ML estimates for possibly hypothetical materials (not simulated directly):

Compound; Symmetry; Functional; Absorptive part of the interband relative permittivity at 1.25 eV
La3Cu4Ga4; Immm; ML-r²SCAN; 23
BaZn6; Cmcm; ML-r²SCAN; 32
Y2Cu2In3; C2/m; ML-r²SCAN; 32
CaPd2Sn; P63/mmc; ML-r²SCAN; 5.9
Ca2MgAu4Fe3; P-4m2; ML-r²SCAN; 28
AuPdS; P213; ML-r²SCAN; 18
Y2Ir3AgGa4; P-4m2; ML-r²SCAN; 28
CaYIr2Ge4; Amm2; ML-r²SCAN; 20
ScCdRhPd; F-43m; ML-r²SCAN; 21
Y2Zr3Ge2; R3m; ML-r²SCAN; 26
Y4RhCu3; Pmm2; ML-r²SCAN; 28
Tb6Y6Zn7Ga9Cu2; R-3m; ML-r²SCAN; 32
Ba2MgPd6; Fm-3m; ML-r²SCAN; 18
BaCu2TeP4; R3m; ML-r2SCAN+rVV10; 9
Ta12Nb24AgSn; R-3m; ML-r²SCAN; 39
Mg4In5Bi; Pmmm; ML-r²SCAN; 45
Ru2AuIn; P4/mmm; ML-r²SCAN; 35
Lu4MgCu; P4/mmm; ML-r²SCAN; 23
LiHgPb2; Pmmm; ML-r²SCAN; 33
BaIrSn2Ge; Pmmn; ML-r²SCAN; 26
CaAu11In; C2/m; ML-r²SCAN; 29
GdHf4Fe5; P4/mmm; ML-r²SCAN; 24
LaCaPd8B2; P6/mmm; ML-r²SCAN; 28
NbSc4Al5; P4/mmm; ML-r²SCAN; 26
BaRh2HgGe; I4mm; ML-r²SCAN; 25
YLi2Sn3Se6; C2/m; ML-r2SCAN+rVV10; 1.9
VRh2Ir8; C2/m; ML-r²SCAN; 71
Ce2AsN2; P-3m1; ML-r²SCAN; 11
TbCu2Ge; Pnma; ML-r²SCAN; 19
SrY3; P-6m2; ML-r²SCAN; 24
NiPtGa2; P4/mmm; ML-r²SCAN; 10
MgCu2-type YNi2; -; ML-r²SCAN; 43